Calculated results with some random noise added

{"compound": "monoclinic HfO2", "space_group": "P21/c", "system": "Lu on Hf's site next to Si on Hf's site", "method": "approximate HSE", "remark": "the host may rearrange around Lu_Hf–Si_Hf(+1)", "transition level ε(+/0) measured from the VBM [eV]": 0.76}